According to ML-r2SCAN+rVV10, a-Ti0.47Sn0.34Al0.19O1.9 (remark: a learned potential made the glass) has a volumetric mass density of 4.84 g/cm^3.

At the ML-r2SCAN level, amorphous Zr80B13Al7 (remark: a learned potential made the glass) shows a volumetric mass density of 6.16 g/cm^3.